Surrogate-model predictions

CsCl-type YbIn (110)/rhombohedral SnSb2Te4 (0001) was studied in surrogate r2SCAN+rVV10 (remark: this method failed a lab check: work of separation), where its work of separation equals 1.03 J/m². Within surrogate r2SCAN+rVV10, I-42d CuInSe2(101) on P-3m1 TiS2(0001) is found to have a work of separation of 0.34 J/m². monoclinic TaSe3 (10-1)/monoclinic Pt6Si5 (001) was studied in surrogate r2SCAN+rVV10, where its work of separation equals 0.79 J/m². tetragonal Ba4Sb2O (001)/orthorhombic InPO4 (011) was studied in surrogate r2SCAN+rVV10, where its work of separation equals 1.23 J/m². Within surrogate r2SCAN+rVV10, P63/mmc Co(10-10) on R-3c Ga2O3(01-12) (remark: this method failed a lab check: work of separation) is found to have a work of separation of 1.74 J/m². Within surrogate r2SCAN+rVV10, hexagonal NdGa2 (10-12)/trigonal CaMg2Sb2 (0001) (remark: this method failed a lab check: work of separation) is found to have a work of separation of 1.41 J/m². Within surrogate r2SCAN+rVV10, Fm-3m MgO(100) on R-3m RbHoO2(10-14) is found to have a work of separation of 0.57 J/m². Within surrogate r2SCAN+rVV10, Cmcm YGe(111) on Im-3m Fe(110) is found to have a work of separation of 2.85 J/m². Within surrogate r2SCAN+rVV10, hexagonal Nb2AlC (0001)/cubic PbTe (100) (remark: this method failed a lab check: work of separation) is found to have a work of separation of 2.51 J/m². Within surrogate r2SCAN+rVV10, bcc Na (100)/tetragonal LaOCl (001) (remark: this method failed a lab check: work of separation) is found to have a work of separation of 0.26 J/m². cubic NaBr (110)/orthorhombic Pb3O4 (100) was studied in surrogate r2SCAN+rVV10, where its work of separation equals 0.42 J/m². Within surrogate r2SCAN+rVV10, Fm-3m K2Pt(111) on P63mc CdBr2(0001) is found to have a work of separation of 0.23 J/m².